Estimated by a model fitted to DFT

estimated HSE06 gives the first-neighbour pair formed by an empty Mg lattice site and Y substituting for Mg in MgO [Fm-3m] a binding energy of the complex formed via Y_Mg(+1) + v_Mg(-1) → Y_Mg–v_Mg(0) of 0.81 eV.
ML-HSE06 predicts that a complex of Si on the Al sublattice and interstitial C at nearest-neighbour separation in wurtzite AlN [P63mc] has a fixed-charge binding energy (q = +3) of -0.96 eV.
ML-estimated HSE06 predicts that one Re atom in place of a host In atom directly beside the Ga_P substitutional defect in cubic InP [F-43m] (remark: shallow levels aren't counted) has a transition level above valence band (+2/+1) of 0.26 eV.
estimated r2SCAN predicts that He on interstitial sites carrying total charge 0 in Ga2O3 (β-phase) has a migration barrier of 0.54 eV.